Within ML-r2SCAN + SOC, RbGaCl$_{4}$ (space group Pnma, No. 62) is found to have a conduction spin splitting of 0 meV.

Within ML-r2SCAN + SOC, FrNaLaBe$_{2}$F$_{9}$ (space group C2/c, No. 15) is found to have a conduction spin splitting of 0 meV.